Neural-network predictions

Crystal; Symmetry; System; Theory; Surface energy σ [J/m²]
CaBa3GeN4; #52; (101) facet; ML-r²SCAN; 0.68
YPt4Pb6; Cm; (110) surface; ML-r²SCAN; 0.59